According to ML-r²SCAN, Sr6TiRu3TaO18 in R3 has a high-frequency dielectric constant of 7.37.

According to ML-r²SCAN, LiH22C20N5O13 in P1 has a high-frequency dielectric constant of 2.80.

At the ML-r²SCAN level, Fr3AlH6 in Fm-3m shows a r2SCAN-calculated ε_inf of 3.45.

According to ML-r²SCAN+U and PBEsol+U, PbCa3InO8 in C2/m has a high-frequency dielectric constant of 5.33.

According to ML-r²SCAN+U and HSE06, CaFeF4 in I41/a has a high-frequency dielectric constant of 2.25.

At the ML-r²SCAN level, Sr11Sb4Te5 in Cc shows a r2SCAN-calculated ε_inf of 7.15.

At the ML-HSE level, Na5Mo2F13 in Cm shows a high-frequency dielectric constant of 2.02.

At the ML-r²SCAN level, Na4Sc2Ti5Nb4O25 in Cmc21 shows a high-frequency dielectric constant of 4.70.